Interstitial antimony in Ca3 Cl3 Sb1 (#221) (growth conditions giving the lowest defect formation energy) was studied in ML-r2SCAN+rVV10 with HSE06 band edges (remark: further charges may be stable), where its E_f(q = +1, EF = E_VBM) equals 2.28 eV.
Within ML-r2SCAN+rVV10 with HSE06 band edges, a cadmium-on-bismuth antisite in Ba2 Bi1 Cd1 P1 (#11) (growth conditions giving the lowest defect formation energy) (remark: further charges may be stable) is found to have an E_f(q = +1, EF = E_VBM) of 1.29 eV.
Ge on Si's site in Al4SiGe4 (P63mc) (in the growth that favours it most) was studied in ML-r2SCAN with HSE06 band edges (remark: further charges may be stable), where its E_f(q = +1, EF = E_VBM) equals 0.41 eV.
N on O's site in BaSr2AlO4F (I4/mcm) (in the growth that favours it most) was studied in ML-r2SCAN with HSE06 band edges (remark: further charges may be stable), where its E_f(q = +1, EF = E_VBM) equals 0.29 eV.